Approximate values: calculated results with some random noise added.

For the metastable donor level (0/+1) below Ec of C on O's site in monoclinic ZrO2 (P21/c), approximate DFT-HSE06 yields about 2.00 eV.
The approximate DFT-HSE06 data give the metastable acceptor level (−1/0) below Ec for F(i) in wurtzite GaN (P63mc, hexagonal) (remark: F_i can rearrange into a lower defect) as about 2.35 eV.
Applied to the (v(Al)–Si(Al)) defect complex in sapphire (Al2O3) (remark: Si_Al–v_Al(-4) may not be converged; Si_Al–v_Al can rearrange into a lower defect), approximate DFT-HSE06 gives the metastable transition level (−4/−3) below Ec as 0.95 eV.
Here the metastable donor level (0/+1) below Ec for the (Ti(Hf)–S(O)) defect complex in monoclinic HfO2 is given by approximate DFT-HSE06 as 4.10 eV.
Property: metastable acceptor level (−1/0) below Ec; system: Li on Zn's site next to S on O's site in wurtzite ZnO (P63mc); approximate DFT-HSE06 value: 1.67 eV.
The metastable double acceptor level (−2/−1) below Ec for the (Y(Hf)–Ba(Hf)) defect complex in monoclinic HfO2 (P21/c, monoclinic) (remark: Ba_Hf–Y_Hf(-1) has rearranged away from the named sites; the host may rearrange around Ba_Hf–Y_Hf(-1)), according to approximate DFT-HSE06, is 4.11 eV.
For Al on Zn's site next to a vacancy of Te in ZnTe (F-43m) (remark: Al_Zn–v_Te can rearrange into a lower defect), the metastable triple donor level (+2/+3) below Ec expected from approximate DFT-HSE06 is 1.77 eV.
The predicted metastable double acceptor level (−2/−1) below Ec for the (O(i)–C(Si)) defect complex in alpha-quartz SiO2 (remark: C_Si–O_i(-2) is lower with its parts further apart), using approximate DFT-HSE06, is about 3.27 eV.
We report the approximate DFT-HSE06 metastable donor level (0/+1) below Ec for the (Se(P)–O(P)) defect complex in zinc-blende InP (remark: the host may rearrange around O_P–Se_P(0)) as 0.6 eV.
Entry for Ti vacancy in rutile TiO2 (P42/mnm) (remark: sensitive to the host's soft mode): approximate DFT-HSE06 metastable triple acceptor level (−3/−2) below Ec = 1.9 eV.
In the case of F on O's site next to Ta on Hf's site in HfZrO4 (Pc, an ordered alloy), the metastable triple acceptor level (−3/−2) below Ec from approximate DFT-HSE06 is 0.44 eV.
With exchange and correlation described by approximate DFT-HSE06, the metastable donor level (0/+1) below Ec for the (v(Hf)–F(O)) defect complex in zircon-type HfSiO4 (remark: the host may rearrange around F_O–v_Hf(+1)) is about 5.44 eV.
For Se on As's site next to a vacancy of As in zinc-blende GaAs (F-43m) (remark: the host may rearrange around Se_As–v_As(0); Se_As–v_As can rearrange into a lower defect), the metastable donor level (0/+1) below Ec at the approximate DFT-HSE06 level of theory is 0.9 eV.
If approximate DFT-HSE06 is used for the (S(O)–P(Si)) defect complex in α-quartz SiO2 (P3221, trigonal), the resulting metastable acceptor level (−1/0) below Ec is 2.04 eV.
The short answer is that the approximate DFT-HSE06 metastable donor level (0/+1) below Ec for the (O(i)–F(O)) defect complex in α-Al2O3 (remark: the host may rearrange around F_O–O_i(+1); F_O–O_i(0) has rearranged away from the named sites) is about 4.8 eV.
